{"formula": "C", "sg": "P63/mmc", "case": "dilute N solute", "xc": "ML-r2SCAN+rVV10", "solution energy relative to the elemental solute [eV]": 4.2}
{"formula": "PbSc2Br2(0001)", "sg": "R-3m", "xc": "ML-r2SCAN+rVV10", "work function Φ [eV]": 4.1}
{"formula": "Ba2InF7", "sg": "I-4", "xc": "ML-DFT-r2SCAN", "m_e* [m_0]": 0.7}
{"formula": "Cd(0001) bonded to Si3N4(10−10) (β-silicon nitride type)", "xc": "ML-r2SCAN+rVV10 with HSE06 band edges", "n-type barrier height [eV]": 3.5}
{"formula": "AgTl26As26I", "sg": "R3m", "xc": "ML-HSEsol", "predicted energy band gap [eV]": 0.0}
{"formula": "ZrV2O7", "sg": "Pa-3", "case": "T/K = 300", "xc": "ML-DFT-r2SCAN", "isotopically pure κ_ph [W m-1 K-1]": 1.4}
{"formula": "AuCu on Si(110)", "xc": "ML-DFT-r2SCAN", "interfacial energy per unit area (γ_int) [J/m²]": 0.7}
{"formula": "Fe3Sc2Ge(11-20)", "sg": "P-3m1", "xc": "ML-DFT-r2SCAN", "E_surf [J/m²]": 1.5}
{"formula": "CaLaInSn", "sg": "F-43m", "xc": "ML-DFT-HSE06", "predicted energy band gap [eV]": 0.0}
{"formula": "LaSi2–ZnTe(001) interface", "xc": "ML-DFT-r2SCAN", "interfacial energy per unit area (γ_int) [J/m²]": -0.5}
{"formula": "KNb11Os2O19", "sg": "Fd-3m", "xc": "ML-DFT-r2SCAN", "E_form [eV atom⁻¹]": -2.4}
{"formula": "Ca3ScSb3", "sg": "Cmce", "xc": "ML-r2SCAN+rVV10", "m_e* [m_0]": 1.0}
{"formula": "Co(OH)2 homobilayer", "xc": "ML-r2SCAN+rVV10", "remark": "this method failed a lab check", "W_sep [J/m²]": 0.62}
{"formula": "Li2SeO4", "sg": "P21/c", "xc": "ML-r2SCAN+rVV10", "E_form [eV atom⁻¹]": -1.6}
{"formula": "La17Si9SbO4", "sg": "P-3m1", "xc": "ML-r2SCAN+rVV10", "K_0 [GPa]": 67}
{"formula": "β-Al1.25In0.5Ga0.25O3/β-Al1.5In0.5O3 on β-Al0.5Ga1.5O3(010)", "xc": "an ML model of a dielectric-dependent hybrid with spin–orbit coupling", "remark": "this method failed a lab check", "VBM of β-Al1.25In0.5Ga0.25O3 relative to β-Al1.5In0.5O3 [eV]": 0.1}
{"formula": "In2Mn3Ga2Te8", "sg": "F222", "xc": "ML-DFT-r2SCAN", "E_form [eV atom⁻¹]": -0.5}
{"formula": "Ca2HgSe3(010)", "sg": "Cc", "case": "from the bulk band edges", "xc": "ML-r2SCAN+rVV10", "E_vac − E_VBM [eV]": 5.8}
{"formula": "film of ScS(100) [Fm-3m] on Hf2N2S(01-11) [P-3m1]", "xc": "ML-r2SCAN+rVV10 with HSE06 band edges", "remark": "this method failed a lab check", "n-type barrier height [eV]": 0.0}
{"formula": "Mg3As2Se6", "sg": "P-3", "xc": "ML-r2SCAN+rVV10", "K_0 [GPa]": 38}
{"formula": "Zn2Ti3O8", "sg": "R-3m", "case": "neutral Ti vacancy, Ti-rich", "xc": "ML-DFT-r2SCAN", "defect formation energy [eV]": 13.3}
{"formula": "YMgTe2", "sg": "Amm2", "xc": "ML-DFT-r2SCAN", "electrical resistivity at 300 K [uOhm cm]": 81}
{"formula": "Tc in Cu at 750 K", "xc": "ML-DFT-r2SCAN", "intergranular segregation free energy [eV]": -0.3}
{"formula": "Hf2Zr5In15Sn8Ru3", "sg": "P4/mmm", "xc": "ML-r2SCAN+rVV10", "remark": "without LO-TO splitting", "highest Γ-point phonon frequency [1/cm]": 232}
{"formula": "Zn2SnO4", "sg": "P4122", "case": "Br on O's site, in the growth that favours it most", "xc": "ML-r2SCAN with HSE06 band edges", "remark": "further charges may be stable", "ΔH_f (E_F = E_VBM + E_g/2) [eV]": 0.6}
{"formula": "Mn7Ni4Al5", "sg": "P4mm", "xc": "ML-DFT-r2SCAN", "E_form [eV atom⁻¹]": -0.3}
{"formula": "SrC5(21-31)", "sg": "P6/mmm", "xc": "ML-r2SCAN+rVV10", "E_surf [J/m²]": 1.0}
{"formula": "BaAgBi9O15", "sg": "P-3m1", "xc": "ML-DFT-r2SCAN", "remark": "without LO-TO splitting", "highest Γ-point phonon frequency [1/cm]": 613}
{"formula": "PtMgIn2", "sg": "P4/mmm", "xc": "ML-DFT-r2SCAN", "shear elastic modulus [GPa]": 21}
{"formula": "amorphous Al76Zr15Si9 oxynitride with 52% N", "xc": "ML-DFT-r2SCAN", "remark": "a learned potential made the glass", "zero-frequency dielectric constant": 12}
{"formula": "Al0.875Ga0.125As0.1875P0.6875Sb0.125–ZnSe heterointerface on In0.6875Al0.3125P(001)", "xc": "ML-HSE06 with spin–orbit coupling", "remark": "this method failed a lab check", "VBM of Al0.875Ga0.125As0.1875P0.6875Sb0.125 relative to ZnSe [eV]": 0.5}
{"formula": "WB2–AlGaSb2(001) interface", "xc": "ML-DFT-r2SCAN", "interfacial energy per unit area (γ_int) [J/m²]": 1.6}